Properties predicted by machine learning for possibly hypothetical materials (not simulated directly).

[ML-r2SCAN+rVV10 with HSE06 band edges] boron nitride (P63/mmc, no. 194), point defect C_N (remark: further charges may be stable): (+/0) CTL above the VBM = 0.15 eV